Properties predicted by machine learning for materials that may not exist

| Formula | Space group | Method | Plasma frequency ωp [eV] |
|---|---|---|---|
| PaCu2Ga2 | #139 | ML-r2SCAN meta-GGA | 4.55 |
| ScRePd6 | #194 | ML-r2SCAN meta-GGA | 3.29 |
| NaPt2Au4 | Amm2 | ML-r2SCAN meta-GGA | 4.92 |
| Zr4TaRh5 | #123 | ML-r2SCAN meta-GGA | 5.20 |